Estimates for ideal, clean interfaces

Compound & Functional & Remark & Work of separation W_sep [J/m^2] \\
\hline
NbB2(10-11) [P6/mmm]/TaAs(101) [I41md] interface & surrogate r²SCAN+rVV10 & - & 2.35 \\
Hf(0001)/ZrN(001) (rock salt type) interface & surrogate r²SCAN+rVV10 & this method has passed no lab check, and failed one on pairs that react & 2.93 \\
Ba3SnO(110) [Pm-3m]/Zr5Te4(100) [I4/m] interface & surrogate r²SCAN+rVV10 & - & 0.55 \\
TiAl3(101) [I4/mmm]/Cs2PtCl6(110) [Fm-3m] interface & surrogate r²SCAN+rVV10 & this method failed a lab check: work of separation & 1.36 \\
CoGe2(111) [Cmce]/TiO2(112) [I41/amd] interface & surrogate r²SCAN+rVV10 & this method failed a lab check: work of separation & 0.58 \\
Co2FeAl(110) [Fm-3m]/Pb2ZrTiO6(100) [I4mm] [perovskite (110)] interface & surrogate r²SCAN+rVV10 & this method failed a lab check: work of separation & 1.78 \\
AuSn(0001) [P63/mmc]/TaN(100) [Fm-3m] interface & surrogate r²SCAN+rVV10 & - & 1.63 \\
Fm-3m Rh(111) on Fm-3m Al(110) & surrogate r²SCAN+rVV10 & - & 4.68 \\